Estimates for ideal, clean interfaces

Compound & Theory & Remark & Interfacial work of separation [J/m²] \\
\hline
cubic CoSi2(111) on top of orthorhombic Cr3C2(001) & ML-predicted r2SCAN+rVV10 & - & 3.88 \\
cubic SrHg(110) on top of cubic PrH2(110) & ML-predicted r2SCAN+rVV10 & - & 1.31 \\
cubic GeTe(100) on top of monoclinic As2Se3(010) & ML-predicted r2SCAN+rVV10 & - & 0.33 \\
orthorhombic Cu2SnTe3(010) on top of tetragonal CoPt(001) & ML-predicted r2SCAN+rVV10 & - & 2.18 \\
rhombohedral NiS(02-21) on top of tetragonal SnF4(001) & ML-predicted r2SCAN+rVV10 & this method failed a lab check: work of separation & 0.24 \\
tetragonal MoB(001) on top of cubic Rb2Se(110) & ML-predicted r2SCAN+rVV10 & this method failed a lab check: work of separation & 0.8 \\
Ca(001) on ReO3(110) (rhenium trioxide type) & ML-predicted r2SCAN+rVV10 & this method has passed no lab check, and failed one on pairs that react & 2.75 \\
Pbcn W2C(010) on Pm-3n Mo3Ga(110) & ML-predicted r2SCAN+rVV10 & - & 5.82 \\